ML estimates for possibly hypothetical materials

triclinic ZnIn10Ga8SiP20 [P1]; ML-r2SCAN+rVV10; estimated band gap: 1.53 eV
triclinic barium aluminum oxide (Ba2Al6O11) [P1]; ML-DFT (r2SCAN); estimated band gap: 4.83 eV
Na15CuPt8H16F64 [C2]; ML-DFT (r2SCAN); estimated band gap: 1.03 eV
monoclinic Y8ZnTe5S2 [C2/m]; ML-r2SCAN+rVV10; estimated band gap: 0.00 eV